Estimates for ideal, clean interfaces

Ti4O5(001) on MgSe2(100) by surrogate r2SCAN+rVV10 (remark: this method failed a lab check: work of separation) => work of separation (WoS) 1.34 J/m^2
tugarinovite-type MoO2(100) covered by Re(0001) by surrogate r2SCAN+rVV10 (remark: this method has passed no lab check, and failed one on pairs that react) => interfacial cleavage energy 2.13 J/m^2
HgF2(110) on NaLuS2(10-14) by surrogate r2SCAN+rVV10 => work of separation (WoS) 1.51 J/m^2
Im-3m Mo(110) on Pm-3m CsBr(110) by surrogate r2SCAN+rVV10 (remark: this method failed a lab check: work of separation) => work of separation (WoS) 0.53 J/m^2
AcH2(111) on WS2(0001) by surrogate r2SCAN+rVV10 (remark: this method failed a lab check: work of separation) => work of separation (WoS) 0.84 J/m^2
Zr(0001) on LuPd(100) by surrogate r2SCAN+rVV10 => work of separation (WoS) 3.35 J/m^2
cubic TaN(100) on LaZn(110) by surrogate r2SCAN+rVV10 => work of separation (WoS) 2.18 J/m^2
Mg(0001) on cubic CdS(110) by surrogate r2SCAN+rVV10 (remark: this method failed a lab check: work of separation) => work of separation (WoS) 0.97 J/m^2